{"compound": "Pm-3n Mo3Ga(100) on P63/mcm Zr5Ge3(10-10)", "method": "ML-r²SCAN+rVV10", "ΔΦ (Mo3Ga relative to Zr5Ge3) [eV]": 0.52}